Machine-learning estimates, not calculations

NiSb$_2$(110)/tetragonal BaTiO$_3$(110) was studied in estimated r2SCAN+rVV10 (remark: this method failed a lab check: work of separation), where its ideal work of separation equals 0.81 J m-2.

Within estimated r2SCAN+rVV10, Cu$_3$Au(100)/Nb$_3$Sn(100) is found to have an ideal work of separation of 3.61 J m-2.

hexagonal ZnS(10-10) [4H polytype]/MgCl$_2$(0001) was studied in estimated r2SCAN+rVV10, where its ideal work of separation equals 0.17 J m-2.

Within estimated r2SCAN+rVV10, P-6m2 NbN(10-10) on Fm-3m Ni(100) is found to have an ideal work of separation of 3.34 J m-2.

Within estimated r2SCAN+rVV10, Rb$_2$CaH$_4$(001)/Li$_2$AgSb(110) is found to have an ideal work of separation of 0.52 J m-2.

Within estimated r2SCAN+rVV10, Pm-3n Cr3Si(100) on P6/mmm LaZn5(0001) is found to have an ideal work of separation of 3.62 J m-2.

Within estimated r2SCAN+rVV10, HfMo$_2$(111)/LaZn(111) is found to have an ideal work of separation of 3.82 J m-2.

Within estimated r2SCAN+rVV10, InSb(110)/BeF$_2$(01-11) is found to have an ideal work of separation of 0.53 J m-2.